Estimates for ideal, clean interfaces

1. Pnma PdSi(011) on P-6m2 WC(10-10): estimated r²SCAN+rVV10 work of separation W_sep 2.5 J m⁻²